compound	functional	remark	result
Ba0.5Pb0.5Sn0.75Ti0.25O3/KTaO3 on AgNbO3(001)	an ML model of a dielectric-dependent hybrid+SOC	this method failed a lab check	band offset CBM(KTaO₃) − CBM(Ba₀.₅Pb₀.₅Sn₀.₇₅Ti₀.₂₅O₃) -0.79 eV
PbZrO₃/LaSc₀.₂₅In₀.₇₅O₃ heterojunction (substrate: BaHf₀.₅Sn₀.₅O₃(001))	an ML model of a dielectric-dependent hybrid+SOC	this method failed a lab check	band offset CBM(LaSc₀.₂₅In₀.₇₅O₃) − CBM(PbZrO₃) 1.25 eV
β-AlGaO₃/β-Al₀.₂₅In₀.₂₅Ga₁.₅O₃ heterojunction (substrate: β-Al₁.₂₅In₀.₅Ga₀.₂₅O₃(001))	an ML model of a dielectric-dependent hybrid+SOC	this method failed a lab check	band offset CBM(β-Al₀.₂₅In₀.₂₅Ga₁.₅O₃) − CBM(β-AlGaO₃) -0.86 eV
Sr₀.₅Pb₀.₅TiO₃/KTa₀.₅Nb₀.₅O₃ heterojunction (substrate: Sr₀.₅Pb₀.₅Sn₀.₂₅Ti₀.₇₅O₃(001))	an ML model of a dielectric-dependent hybrid+SOC	this method failed a lab check	band offset CBM(KTa₀.₅Nb₀.₅O₃) − CBM(Sr₀.₅Pb₀.₅TiO₃) -0.34 eV
β-Al0.75In0.5Ga0.75O3/β-AlGaO3 on β-Ga2O3(010)	an ML model of a dielectric-dependent hybrid+SOC	this method failed a lab check	band offset CBM(β-AlGaO₃) − CBM(β-Al₀.₇₅In₀.₅Ga₀.₇₅O₃) 1.14 eV
Ba₀.₅Ca₀.₅TiO₃/Ba₀.₅Sr₀.₅ZrO₃ heterojunction (substrate: KTaO₃(001))	an ML model of a dielectric-dependent hybrid+SOC	this method failed a lab check	band offset CBM(Ba₀.₅Sr₀.₅ZrO₃) − CBM(Ba₀.₅Ca₀.₅TiO₃) 1.57 eV
β-Al₀.₅In₀.₂₅Ga₁.₂₅O₃/β-Al₁.₂₅Ga₀.₇₅O₃ heterojunction (substrate: β-AlIn₀.₅Ga₀.₅O₃(001))	an ML model of a dielectric-dependent hybrid+SOC	this method failed a lab check	band offset CBM(β-Al₁.₂₅Ga₀.₇₅O₃) − CBM(β-Al₀.₅In₀.₂₅Ga₁.₂₅O₃) 0.84 eV
β-Al0.5In0.25Ga1.25O3/β-Al0.5Ga1.5O3 on β-Al1.5In0.5O3(010)	an ML model of a dielectric-dependent hybrid+SOC	this method failed a lab check	band offset CBM(β-Al₀.₅Ga₁.₅O₃) − CBM(β-Al₀.₅In₀.₂₅Ga₁.₂₅O₃) 0.26 eV
β-Al₀.₇₅Ga₁.₂₅O₃/β-Al₁.₂₅Ga₀.₇₅O₃ heterojunction (substrate: β-In₀.₂₅Ga₁.₇₅O₃(010))	an ML model of a dielectric-dependent hybrid+SOC	this method failed a lab check	band offset CBM(β-Al₁.₂₅Ga₀.₇₅O₃) − CBM(β-Al₀.₇₅Ga₁.₂₅O₃) 0.49 eV
Ba₀.₅Pb₀.₅SnO₃/BaSnO₃ heterojunction (substrate: SrTiO₃(001))	an ML model of a dielectric-dependent hybrid+SOC	this method failed a lab check	band offset CBM(BaSnO₃) − CBM(Ba₀.₅Pb₀.₅SnO₃) -0.22 eV
CaZr₀.₇₅Sn₀.₂₅O₃/SrSn₀.₅Ge₀.₅O₃ heterojunction (substrate: KTa₀.₂₅Nb₀.₇₅O₃(001))	an ML model of a dielectric-dependent hybrid+SOC	this method failed a lab check	band offset CBM(SrSn₀.₅Ge₀.₅O₃) − CBM(CaZr₀.₇₅Sn₀.₂₅O₃) -2.88 eV
KNbO₃/Sr₀.₅Pb₀.₅TiO₃ heterojunction (substrate: Ba₀.₅Sr₀.₅Sn₀.₂₅Ge₀.₇₅O₃(001))	an ML model of a dielectric-dependent hybrid+SOC	this method failed a lab check	band offset CBM(Sr₀.₅Pb₀.₅TiO₃) − CBM(KNbO₃) 0.64 eV
PbTi₀.₂₅Ge₀.₇₅O₃/NaTaO₃ heterojunction (substrate: Ca₀.₅Pb₀.₅Zr₀.₅Ge₀.₅O₃(001))	an ML model of a dielectric-dependent hybrid+SOC	this method failed a lab check	band offset CBM(NaTaO₃) − CBM(PbTi₀.₂₅Ge₀.₇₅O₃) 0.50 eV
β-Ga2O3/β-Al1.5In0.5O3 on β-In0.25Ga1.75O3(−201)	an ML model of a dielectric-dependent hybrid+SOC	this method failed a lab check	band offset CBM(β-Al₁.₅In₀.₅O₃) − CBM(β-Ga₂O₃) 1.08 eV
β-Al₁.₅In₀.₂₅Ga₀.₂₅O₃/β-Al₁.₂₅Ga₀.₇₅O₃ heterojunction (substrate: β-Al₀.₂₅Ga₁.₇₅O₃(010))	an ML model of a dielectric-dependent hybrid+SOC	this method failed a lab check	band offset CBM(β-Al₁.₂₅Ga₀.₇₅O₃) − CBM(β-Al₁.₅In₀.₂₅Ga₀.₂₅O₃) 0.35 eV
LaIn0.25Lu0.75O3/LaScO3 on BaTiO3(001)	an ML model of a dielectric-dependent hybrid+SOC	this method failed a lab check	band offset CBM(LaScO₃) − CBM(LaIn₀.₂₅Lu₀.₇₅O₃) -0.30 eV
β-Al₀.₇₅In₀.₅Ga₀.₇₅O₃/β-Al₀.₇₅In₀.₂₅GaO₃ heterojunction (substrate: β-Al₀.₇₅In₀.₅Ga₀.₇₅O₃(010))	an ML model of a dielectric-dependent hybrid+SOC	this method failed a lab check	band offset CBM(β-Al₀.₇₅In₀.₂₅GaO₃) − CBM(β-Al₀.₇₅In₀.₅Ga₀.₇₅O₃) 0.49 eV
β-AlGaO₃/β-Al₁.₅In₀.₅O₃ heterojunction (substrate: β-Al₀.₂₅Ga₁.₇₅O₃(001))	an ML model of a dielectric-dependent hybrid+SOC	this method failed a lab check	band offset CBM(β-Al₁.₅In₀.₅O₃) − CBM(β-AlGaO₃) -0.12 eV
BaSn₀.₂₅Ti₀.₇₅O₃/BaGeO₃ heterojunction (substrate: NaNbO₃(001))	an ML model of a dielectric-dependent hybrid+SOC	this method failed a lab check	band offset CBM(BaGeO₃) − CBM(BaSn₀.₂₅Ti₀.₇₅O₃) -1.57 eV
β-Al0.25In0.5Ga1.25O3/β-AlIn0.25Ga0.75O3 on β-Ga2O3(001)	an ML model of a dielectric-dependent hybrid+SOC	this method failed a lab check	band offset CBM(β-AlIn₀.₂₅Ga₀.₇₅O₃) − CBM(β-Al₀.₂₅In₀.₅Ga₁.₂₅O₃) 0.73 eV
β-Al₁.₅Ga₀.₅O₃/β-Al₀.₅In₀.₂₅Ga₁.₂₅O₃ heterojunction (substrate: β-Al₀.₅Ga₁.₅O₃(2̄01))	an ML model of a dielectric-dependent hybrid+SOC	this method failed a lab check	band offset CBM(β-Al₀.₅In₀.₂₅Ga₁.₂₅O₃) − CBM(β-Al₁.₅Ga₀.₅O₃) -0.99 eV
β-AlIn₀.₂₅Ga₀.₇₅O₃/β-AlGaO₃ heterojunction (substrate: β-Al₁.₂₅In₀.₅Ga₀.₂₅O₃(010))	an ML model of a dielectric-dependent hybrid+SOC	this method failed a lab check	band offset CBM(β-AlGaO₃) − CBM(β-AlIn₀.₂₅Ga₀.₇₅O₃) 0.46 eV
PbTiO₃/La₀.₅Bi₀.₅ScO₃ heterojunction (substrate: Ba₀.₅Sr₀.₅TiO₃(001))	an ML model of a dielectric-dependent hybrid+SOC	this method failed a lab check	band offset CBM(La₀.₅Bi₀.₅ScO₃) − CBM(PbTiO₃) 1.19 eV
Sr₀.₅Pb₀.₅Sn₀.₇₅Ti₀.₂₅O₃/CaZrO₃ heterojunction (substrate: KTaO₃(001))	an ML model of a dielectric-dependent hybrid+SOC	this method failed a lab check	band offset CBM(CaZrO₃) − CBM(Sr₀.₅Pb₀.₅Sn₀.₇₅Ti₀.₂₅O₃) 1.15 eV